Predictions of a model fitted to DFT for possibly hypothetical materials (not first-principles results)

## junction between La0.5Y0.5Al0.75In0.25O3 and KTaO3 on Sr0.5Pb0.5SnO3(001)
an ML model of a dielectric-dependent hybrid + SOC results
remark: this method failed a lab check
valence band offset E_v(La0.5Y0.5Al0.75In0.25O3) − E_v(KTaO3): -0.23 eV

## FeGaSe3 (Pna21)
ML-r²SCAN+U results
hole effective mass: 2.59 mₑ

## Li3AlAs2 (101) surface (Ibam), from the bulk band edges
ML-HSE results
ionization potential (IP): 4.16 eV

## Nb6Ga3N2 (P-31m)
ML-r²SCAN results
intraband plasma frequency: 3.13 eV

## Al2SbP (P-4m2)
ML-HSE results
high-frequency dielectric constant: 8.7

## GaYSe3 (Pnma), 300 K
ML-r²SCAN results
monoisotopic lattice thermal conductivity: 2.11 W/mK

## C20H15N3O2 (P-1)
ML-r²SCAN+rVV10 results
G: 5.5 GPa

## stannite-type Cu2ZnGeTe4
ML-HSE06+D3 results
ε(0): 13.6

## FeHfSiP glass (atomic ratio Fe:Hf:Si:P = 76:3:6:15)
ML-r²SCAN results
remark: a learned potential made the glass
ρ: 7.41 g/cm³

## TaNi12Al3 (P4/mmm)
ML-r²SCAN results
intraband plasma frequency: 2.36 eV

## TiSi (210) surface (Pnma)
ML-r²SCAN results
vacuum work function: 4.40 eV

## Si19.4Al16.7Sr1.9O54.6N7.4 glass
ML-HSE results
remark: a learned potential made the glass
estimated band gap (tail states included): 4.77 eV